Estimated by a model fitted to DFT

crystal	system	method	remark	result
MgO	B-O pair (B$_{\mathrm{Mg}}$–O$_{\mathrm{i}}$)	estimated DFT-HSE06	-	binding energy of the complex for (B$_{\mathrm{Mg}}$-O$_{\mathrm{i}}$)[3+] from B$_{\mathrm{Mg}}$[1+] + O$_{\mathrm{i}}$[2+] (positive if bound) 1.24 eV
Si	Al-Au pair (AlSi–AuSi)	ML-DFT-HSE06	shallow levels aren't counted	ε(0/1−) − E$_{v}$ 0.61 eV